AgCuSiSe3 (space group Cc) (temperature: 300) was studied in ML-r2SCAN+rVV10, where its average lattice thermal conductivity κ_L at room temperature without isotope scattering (Boltzmann transport equation, r2SCAN) equals 0.78 W/m·K.
Within ML-HSE06+SOC, the In0.4375Al0.5625As0.5625Sb0.4375/In0.5625Al0.4375As0.5625Sb0.4375 heterojunction, pseudomorphic on InAs(110) (remark: this method failed a lab check) is found to have a valence-band edge of the first layer above that of the second layer of -0.05 eV.
K2Ce2Mg9Te2S12 (space group C2/m) was studied in ML-r2SCAN+rVV10, where its m_h* equals 1.44 m_0.
Within ML-r2SCAN+rVV10, SrGe3Se4 (space group Pm) is found to have an electron effective mass of 0.31 m_0.
Within ML-DFT-r2SCAN, the (001) surface of WRuSi6 (space group Imm2) is found to have an E_surf of 1.84 J/m².
Within ML-r2SCAN+rVV10, ZnSe2F10 (space group I-42m) is found to have a m_h* of 3.8 m_0.
GeSi5 (space group Pmma) was studied in ML-r2SCAN+rVV10, where its average lattice thermal conductivity κ_L at room temperature without isotope scattering (Boltzmann transport equation, r2SCAN) equals 62 W/m·K.
Within ML-r2SCAN with HSE06 band edges, the AuCu–Si(100) interface, with interfacial Au (remark: this method failed a lab check) is found to have a Schottky barrier to the conduction band of 0.64 eV.
Within ML-DFT-r2SCAN, SnScAuTe3 (space group P21/m) (temperature: 300) is found to have an average lattice thermal conductivity κ_L at room temperature without isotope scattering (Boltzmann transport equation, r2SCAN) of 0.64 W/m·K.
Within ML-DFT-PBEsol, La5Sb4Te6 (space group P1) is found to have a bulk modulus K of 55 GPa.
IrPTe (space group P213) (temperature: 300) was studied in ML-DFT-r2SCAN, where its average lattice thermal conductivity κ_L at room temperature without isotope scattering (Boltzmann transport equation, r2SCAN) equals 37 W/m·K.
orthorhombic Sb2S3(100)/tetragonal CuInS2(110), fit 2 was studied in ML-r2SCAN+rVV10 (remark: this method failed a lab check), where its interfacial work of separation equals 0.35 J/m².
ordered Cd0.5Zn0.5S (space group I-42d) was studied in ML-DFT-r2SCAN, where its m_h* equals 0.87 m_0.
a (11-22)-oriented BiSc3As2 surface (space group P-3m1) was studied in ML-DFT-r2SCAN, where its E_surf equals 0.81 J/m².
a (100)-oriented MnZn2SrF8 surface (space group I-4) (from the bulk band edges) was studied in ML-r2SCAN+U, where its E_vac − E_VBM equals 7.50 eV.
Within ML-DFT-r2SCAN, Pd3CeS4 (space group Pm-3n) is found to have an estimated band gap E_g of 0.00 eV.
W3TeS5 (space group P-62m) was studied in ML-DFT-r2SCAN, where its electronic part of the relative permittivity at the r²SCAN level equals 11.3.
Within ML-DFT-r2SCAN, a dilute Co impurity in Ga (space group P63/mmc) is found to have a solution enthalpy referenced to the pure solute element of 0.36 eV.
Within ML-DFT-HSE06, ordered Mg0.5Hg0.5Se0.5S0.5 (space group Pmn21) is found to have a formation enthalpy of -0.89 eV per atom.
Within an ML model of the study of a defect (r2SCAN, against HSE06's band edges, with one trapped carrier's self-interaction removed), substitutional P on the Se site in Be3ZnSe4 (space group P-43m) (remark: further charges may be stable) is found to have a ΔH_f of the defect at E_F = E_VBM + E_g/2 in its most favorable growth limit of 0.26 eV.
Within ML-DFT-r2SCAN, a-Sn0.44Ca0.35Sr0.21O1.44 (remark: a learned potential made the glass) is found to have a static relative permittivity of 13.6.
Cd9Zn8Te9Se6S2 (space group I4mm) was studied in ML-r2SCAN and r2SCAN+rVV10, where its ε_∞ equals 7.06.
NaGeSi2As3 (space group Pnma) was studied in ML-DFT-r2SCAN, where its static ε_r equals 10.7.
SnNiF4 (space group Pmn21) was studied in ML-DFT-HSE06, where its estimated band gap E_g equals 4.63 eV.